Within ML-r2SCAN+rVV10, silicon-arsenic-antimony-selenium glass (34 at.% Si, 20 at.% As, 12 at.% Sb and 34 at.% Se) (remark: a learned potential made the glass) is found to have a density ρ of 3.94 g/cc.